1. Ge₂Se₆Ti(1 1 0) surface (I-42d): ML-r2SCAN+rVV10 surface energy σ 0.4 J m-2